Surrogate-model predictions

A nearest-neighbor Ca_Mg–N_O pair in magnesium oxide (MgO) (Fm-3m) was studied in ML-predicted HSE06, where its E_bind for neutral defects (energy cost of separating the pair) equals 0.07 eV.
A nearest-neighbor Se_Si–Cu_i pair in diamond cubic Si was studied in ML-estimated HSE06 (remark: shallow levels aren't counted), where its E(2+/1+) - E_VBM equals 0.11 eV.
Within ML-estimated HSE06, a nearest-neighbor N_O–Si_O pair in α-quartz SiO2 is found to have an E_bind for Fermi level at the conduction band minimum (energy cost of separating the pair) of -0.87 eV.
Within estimated HSE06, a nearest-neighbor V_Ce–Be_i pair in ceria (CeO2) (Fm-3m) is found to have an E_bind for neutral defects (energy cost of separating the pair) of 5.92 eV.
A nearest-neighbor Mg_La–Mo_La pair in rhombohedral LaAlO3 was studied in estimated HSE06 (remark: shallow levels aren't counted), where its E_CBM - E(2−/3−) equals 0.23 eV.
Within ML-estimated HSE06, a nearest-neighbor Ca_Zr–N_i pair in baddeleyite (ZrO2) (remark: shallow levels aren't counted) is found to have an E(3+/1+) - E_VBM of 0.74 eV.
Within surrogate HSE06, a nearest-neighbor Re_In–Sc_In pair in CuAu-I ordered In0.5Ga0.5As (ordered alloy structure) is found to have an E_bind for Re_In^{••} + Sc_In^{×} -> (Re_In–Sc_In)^{••} (energy cost of separating the pair) of -0.02 eV.
A nearest-neighbor Sn_Ge–Ni_i pair in diamond-cubic Ge was studied in ML-predicted HSE06, where its E_bind for Sn_Ge^{×} + Ni_i^{×} -> (Sn_Ge–Ni_i)^{×} (energy cost of separating the pair) equals -0.03 eV.
Within estimated HSE06, Br on N's site next to a vacancy of N in wurtzite GaN (P63mc) is found to have an E_bind for Br_N^{×} + V_N^{×} -> (Br_N–V_N)^{×} (energy cost of separating the pair) of 1.29 eV.
Within ML-HSE06, interstitial Be (Be_i) diffusion in diamond-cubic C (charge state +2) is found to have a migration barrier of 1.24 eV.
Within surrogate HSE06, interstitial Li next to interstitial Li in zinc-blende GaAs (F-43m) is found to have an E_bind for Li_i^{•} + Li_i^{•} -> (Li_i–Li_i)^{••} (energy cost of separating the pair) of -0.3 eV.
Within ML-estimated HSE06, a nearest-neighbor Ti_La–C_i pair in hexagonal La2O3 (remark: shallow levels aren't counted) is found to have an E_CBM - E(1−/2−) of 0.99 eV.
Within ML-estimated HSE06, Mo on Ga's site next to P on O's site in β-Ga2O3 (C2/m) (remark: shallow levels aren't counted) is found to have an E(7+/5+) - E_VBM of 0.88 eV.
Within ML-HSE06, a nearest-neighbor C_Si–Li_i pair in 4H-SiC (P6_3mc) is found to have an E_bind for C_Si^{×} + Li_i′ -> (C_Si–Li_i)′ (energy cost of separating the pair) of 1.36 eV.
Within surrogate HSE06, a nearest-neighbor Nb_Hf–Cu_i pair in m-HfO2 is found to have an E_bind for neutral defects (energy cost of separating the pair) of 1.23 eV.
Within ML-estimated HSE06, a nearest-neighbor Mg_Y–N_O pair in bixbyite Y2O3 is found to have an E_bind for neutral defects (energy cost of separating the pair) of 1.59 eV.